Approximate values: calculated results with some random noise added.

We report the approximate HSE06 binding energy of the complex for Fermi energy at mid-gap (positive = bound) for the Ti–vacancy complex (Ti_In–V_O) in cubic diindium trioxide as -0.26 eV.
Question: For the Ti–Y complex (Ti_Hf–Y_Hf) in monoclinic hafnium(IV) oxide, what is the binding energy of the complex for (Ti_Hf-Y_Hf) (q = -2) formed from Ti_Hf (q = -1) + Y_Hf (q = -1) (positive = bound) in approximate PBE0? Answer: -0.26 eV.
Based on approximate PBE0, the binding energy of the complex for (C_O-H_i) (q = +3) formed from C_O (q = +2) + H_i (q = +1) (positive = bound) for the C–H complex (C_O–H_i) in monoclinic gallium sesquioxide (remark: the host may rearrange around C_O(+2)) is estimated at about 0.42 eV.
Checked the approximate HSE06 binding energy of the complex for (Nb_W-O_S) (q = -1) formed from Nb_W (q = -1) + O_S (q = 0) (positive = bound) for the Nb–O complex (Nb_W–O_S) in 2H-tungsten(IV) sulfide (P63/mmc, #194) and got about 0.15 eV.
The approximate PBE0 number for the binding energy of the complex for (Ba_Hf-N_O) (q = +2) formed from Ba_Hf (q = 0) + N_O (q = +2) (positive = bound) of Ba on Hf's site next to N on O's site in monoclinic HfO2 (P21/c) (remark: the host may rearrange around Ba_Hf(0)) is about 3.5 eV.
For Ti on Hf's site next to interstitial H in HfZrO4 (Pc, an ordered alloy), approximate r2SCAN gives the binding energy of the complex for (Ti_Hf-H_i) (q = +1) formed from Ti_Hf (q = 0) + H_i (q = +1) (positive = bound) as 0.03 eV.
[approximate PBE0] The binding energy of the complex for (Na_Mg-V_Mg) (q = -1) formed from Na_Mg (q = -1) + V_Mg (q = 0) (positive = bound) for the Na–vacancy complex (Na_Mg–V_Mg) in B1 magnesium monoxide is about 0.2 eV.
Within the approximate r2SCAN approximation, the binding energy of the complex for (Mg_Sc-N_O) (q = +2) formed from Mg_Sc (q = -1) + N_O (q = +3) (positive = bound) for the Mg–N complex (Mg_Sc–N_O) in cubic scandium sesquioxide (Ia-3, #206) takes the value 1.95 eV.
[approximate HSE06] The binding energy of the complex for Fermi energy at the conduction band edge (positive = bound) for the Li–H complex (Li_Zn–H_i) in zinc-blende ZnSe (F-43m, #216) is about -0.62 eV.
